monoclinic Sc6GaN2Se3 (C2/m, monoclinic) | ML-r2SCAN meta-GGA | plasma energy ħω_p: 2.75 eV
Au(100) [Fm-3m]/GeSe(100) [Pnma] stack | ML-r²SCAN+rVV10 with HSE06 band edges (remark: this method failed a lab check) | Schottky barrier Φ_n: 0.73 eV
triclinic LiCoBr2F (P-1, triclinic) | ML-r²SCAN+U | electron band mass: 30 mₑ
amorphous SiLaOx (Si:La = 61:39) | an ML model of a learned potential | mass density: 4.00 g/cm3
interface of Si0.5Ge0.4375Sn0.0625 with Si0.5625Ge0.3125Sn0.125, strained to Si0.5Ge0.5 (001) | ML-HSE06 + SOC (remark: this method failed a lab check) | conduction-band edge of Si0.5625Ge0.3125Sn0.125 above that of Si0.5Ge0.4375Sn0.0625: -0.05 eV
YNi2(110) [Fd-3m]/KSmS2(10-14) [R-3m] interface, coincidence cell 2 | ML-r²SCAN+rVV10 (remark: this method failed a lab check) | interface separation energy: 1.38 J/m²
Al0.125Ga0.875Sb/In0.625Al0.125Ga0.25As on Al0.9375Ga0.0625Sb(001) | ML-HSE06 + SOC (remark: this method failed a lab check) | valence-band edge of Al0.125Ga0.875Sb above that of In0.625Al0.125Ga0.25As: 0.41 eV
orthorhombic YPtCo4 (Pbam, orthorhombic) | ML-DFT (PBEsol) | room-temperature resistivity: 22.9 uOhm cm
amorphous Zr49N34Co17 | ML-r2SCAN meta-GGA (remark: a learned potential made the glass; the modulus is about 15% above a fully relaxed glass's) | Young's modulus (Y): 158 GPa
trigonal Pt2Zn3 (P-3m1, trigonal) | ML-r2SCAN meta-GGA | incompressibility: 151 GPa
VNi2Ga contact to SiGe(110) | ML-r2SCAN meta-GGA | γ_int: 0.40 J/m²
orthorhombic Mg2VC3 (Cmc2_1, orthorhombic), vanadium vacancy (Vac(V)), at the allowed chemical potentials that minimize its formation energy | ML-r²SCAN with HSE06 band edges (remark: further charges may be stable) | midgap formation energy: 3.81 eV